{"compound": "Sm2MgHfO6", "space_group": "R3m", "method": "ML-DFT (r2SCAN)", "static dielectric constant": 22.3}
{"compound": "Mg2AsCl", "space_group": "R-3m", "method": "ML-HSEsol", "static dielectric constant": 14.9}
{"compound": "Ba2FeLuO6", "space_group": "Fdd2", "method": "ML-r2SCAN+U and HSE06", "static dielectric constant": 25.6}
{"compound": "ScZn3In7Ag2Te12S4", "space_group": "P-1", "method": "ML-r2SCANh", "static dielectric constant": 11.1}
{"compound": "Ca4GaTaO8", "space_group": "Cmmm", "method": "ML-DFT (r2SCAN)", "static dielectric constant": 28.6}
{"compound": "SnAg2GeSeS3", "space_group": "P1", "method": "ML-DFT (r2SCAN)", "static dielectric constant": 17.3}
{"compound": "BaSrGe2PdO8", "space_group": "Pmmn", "method": "ML-r2SCANh", "static dielectric constant": 9.7}
{"compound": "MgNiAs4", "space_group": "P4_1", "method": "ML-HSEsol", "static dielectric constant": 17.2}